Estimates for ideal, clean interfaces

estimated r²SCAN+rVV10 run on CoB (001) [Pnma]/Ho (0001) [P6_3/mmc] finished: work of separation = 4.1 J/m²
estimated r²SCAN+rVV10 run on Fm-3m Rb2PtCl6(111) on P4/n SrBr2(100) finished: work of separation = 0.37 J/m²
estimated r²SCAN+rVV10 run on ErMg (100) [Pm-3m]/Ti6O (0001) [P-31c] finished: work of separation = 2.98 J/m²
estimated r²SCAN+rVV10 run on Tl (0001) [P6_3/mmc]/CoSi (111) [P2_13] finished: work of separation = 2.03 J/m²
estimated r²SCAN+rVV10 run on TbAs (100) [Fm-3m]/TiNiSn (110) [F-43m] (remark: this method failed a lab check: work of separation) finished: work of separation = 1.93 J/m²
estimated r²SCAN+rVV10 run on W (110) [Im-3m]/AgCu2PS4 (010) [Pmn2_1] (remark: this method failed a lab check: work of separation) finished: work of separation = 2.45 J/m²
estimated r²SCAN+rVV10 run on Y3Ge5 (011) [Fdd2]/InGa3N4 (010) [Cm] [wurtzite (11-20)] (remark: this method failed a lab check: work of separation) finished: work of separation = 2.01 J/m²
estimated r²SCAN+rVV10 run on RuAl (110) [Pm-3m]/PtGe2 (010) [Pnnm] finished: work of separation = 3.03 J/m²
estimated r²SCAN+rVV10 run on Fe3Al (111) [Fm-3m]/Pd3Sn (110) [Pm-3m] finished: work of separation = 3.83 J/m²
estimated r²SCAN+rVV10 run on TbAsO4 (100) [I4_1/amd]/Ba2ZnAs2 (010) [Ibam] finished: work of separation = 0.79 J/m²
estimated r²SCAN+rVV10 run on R-3c Ga2O3(0001) on Fm-3m SrO(100) finished: work of separation = 1.67 J/m²
estimated r²SCAN+rVV10 run on Cu3Au (111) bonded to antifluorite-type Na2O (110) (remark: this method failed a lab check: a work of adhesion's change between two substrates) finished: work of separation = 1.1 J/m²